Surrogate-model predictions

According to ML-predicted HSE06, substitutional Te on the O site directly beside C at a site normally held by Hf in ferroelectric orthorhombic HfO2 (remark: shallow levels aren't counted) has a +8/+6 thermodynamic level (from VBM) of 0.31 eV.
According to surrogate HSE06, a Ga_Al substitution paired with an extra, interstitial nitrogen atom in alpha-Al2O3 (remark: shallow levels aren't counted) has a 0/-1 ionization level above the VBM of 3.62 eV.